Surrogate-model predictions

the tetragonal CoGa$_3$ (001)/orthorhombic LaRh (010) interface was studied in surrogate r2SCAN+rVV10, where its interface separation energy equals 2.24 J/m^2.

the orthorhombic YGe (111)/B1 MgO (100) interface was studied in surrogate r2SCAN+rVV10 (remark: this method failed a lab check: work of separation), where its interface separation energy equals 0.68 J/m^2.

Within surrogate r2SCAN+rVV10, the hexagonal MoP (10$\bar{1}$1)/CrB-type TaB (001) interface is found to have an interface separation energy of 5.88 J/m^2.

Within surrogate r2SCAN+rVV10, Fddd Ag2SeO4(011) on Fm-3m Li2Se(110) is found to have an interface separation energy of 1.22 J/m^2.

TiN(001) on TiO2-ended BaTiO3(001) (cubic perovskite structure) was studied in surrogate r2SCAN+rVV10 (remark: this method failed a lab check: a work of adhesion's change between two substrates), where its work of interfacial separation per unit area equals 1.8 J/m^2.

the tetragonal MnF$_2$ (100)/orthorhombic BiNbO$_4$ (010) interface was studied in surrogate r2SCAN+rVV10, where its interface separation energy equals 0.3 J/m^2.

Within surrogate r2SCAN+rVV10, the α-V$_3$S (100)/β-Li$_3$Sb (100) interface (remark: this method failed a lab check: work of separation) is found to have an interface separation energy of 1.95 J/m^2.

Within surrogate r2SCAN+rVV10, the orthorhombic Ba$_3$P$_4$ (110)/monoclinic NdSe$_2$ (100) interface is found to have an interface separation energy of 0.65 J/m^2.

Within surrogate r2SCAN+rVV10, the hexagonal MgB$_2$ (10$\bar{1}$0)/orthorhombic Ru$_2$Si (100) interface is found to have an interface separation energy of 6.1 J/m^2.

Within surrogate r2SCAN+rVV10, Pm-3m ScPt3(100) on Fm-3m NaBr(110) (remark: this method failed a lab check: work of separation) is found to have an interface separation energy of 0.68 J/m^2.

Pbcn W2C(101) on Pnma Mg2SiO4(100) was studied in surrogate r2SCAN+rVV10 (remark: this method failed a lab check: work of separation), where its interface separation energy equals 1.8 J/m^2.

Within surrogate r2SCAN+rVV10, the rhombohedral B (10$\bar{1}$1)/corundum-type Mg$_4$Nb$_2$O$_9$ (0001) interface is found to have an interface separation energy of 2.53 J/m^2.